Within ML-r2SCAN, ZrNb2Zn4Ga2Ir7 (space group P4/mmm) is found to have a G-modulus of 96 GPa.
Within ML-r2SCAN, VGa2Pd9 (space group P4/mmm) is found to have an estimated band gap of 0.00 eV.
Te–Al–Y–Ti–O glass (12.6 at.% Te, 11.5 at.% Al, 10.4 at.% Y, 2.6 at.% Ti and 63 at.% O) was studied in ML-r2SCAN (remark: a learned potential made the glass), where its estimated band gap including tail states equals 3.04 eV.
FeCoSiB glass (atomic ratio Fe:Co:Si:B = 64:7:9:20) was studied in ML-r2SCAN (remark: a learned potential made the glass), where its mass per unit volume equals 7.10 g cm⁻³.
Within ML-r2SCAN, GdCo4B4 (space group P4_2/nmc) is found to have an intraband plasma frequency of 2.50 eV.
BaNiMnO6 (space group P312) was studied in ML-r2SCAN+U and HSE06, where its ε_s equals 13.6.
Within ML-r2SCAN, CsAsF6 (space group R-3) is found to have an effective mass (holes) of 31.3 m_0.
Within ML-r2SCAN+rVV10, Ba4GeP4 (space group P4_2/nmc) is found to have a m_e* of 0.65 m_0.
Within ML-HSE06+SOC, the InxAl1−xAs (x = 0.375)/AlAs1−xSbx (x = 0.5) heterojunction, coherently strained to (001)-oriented Al0.6875Ga0.3125As (remark: this method failed a lab check) is found to have a conduction band lineup (AlAs0.5Sb0.5 measured from In0.375Al0.625As) of -0.18 eV.
Ti3Cr10ReO17 (space group Pmmn) was studied in ML-r2SCAN (remark: without LO-TO splitting), where its highest-frequency Γ mode without LO–TO splitting equals 690 cm-1.
Within ML-r2SCAN+rVV10 with HSE06 band edges, Cmcm CsCuO(100) on P4/nmm NdOCl(001) (remark: 4f levels left out) is found to have a valence band lineup (CsCuO measured from NdOCl) of 3.90 eV.
Zn0.625Mg0.375S0.9375Te0.0625/Si0.875Sn0.125 on GaAs(001) was studied in ML-HSE06+SOC (remark: this method failed a lab check), where its conduction band lineup (Si0.875Sn0.125 measured from Zn0.625Mg0.375S0.9375Te0.0625) equals -0.43 eV.
Within ML-r2SCAN, the AuSr/Al2O3 interface, with 2 interfacial O atoms per nm² (remark: a learned potential made the glass; this method failed a lab check) is found to have an eWF of 3.41 eV.
The point defect V_Cu⁰ in RhCu9Ga8 (space group P2/c) (Cu-rich) was studied in ML-r2SCAN, where its formation energy E_f equals 0.07 eV.
Within an ML model of the study of adsorption in HSE06 (starting from r2SCAN's structures), Cr3Ge (110) (space group P4_2/nbc) is found to have a HSE06 adsorption energy of H of -0.74 eV.
Within ML-r2SCAN with hybrid band edges, amorphous Al0.8Tm0.2O1.5 on GaN (remark: a learned potential made the glass; this method failed a lab check; 4f levels left out) is found to have an electron tunneling barrier of 2.33 eV.
CaSr2(PO4)2 (space group R-3m) was studied in ML-r2SCAN, without spin-orbit coupling, over all directions, where its m_e* equals 0.94 m_0.
Within ML-r2SCAN+rVV10, Au(001) in contact with ZrN(110) (remark: this method failed a lab check) is found to have a work of separation W_sep of 2.75 J/m2.
Within ML-r2SCAN+rVV10 with HSE06 band edges, 1L MoSi2N4 in contact with Nb2CS2 (remark: this method failed a lab check) is found to have a barrier height Φ_Bn of 1.90 eV.
Within ML-r2SCAN and HSE06, Na2SbAsO6 (space group Imma) is found to have an ε_s of 11.4.
Within ML-r2SCAN+rVV10, monolayer PdS2 on ZrN(100) is found to have an unrelaxed separation energy per unit area of 2.77 J/m2.
Within ML-r2SCAN, Ni2Si on 3C-SiC(110) is found to have an interface energy E_int of 2.35 J/m2.
Within ML-r2SCAN, VIn2Pd10Au (space group Cmmm) is found to have an intraband plasma frequency of 3.23 eV.
SrZrN2 (space group R-3m) was studied in ML-r2SCAN, averaged at 300 K, over all directions, where its average effective mass of holes equals 0.51 m_0.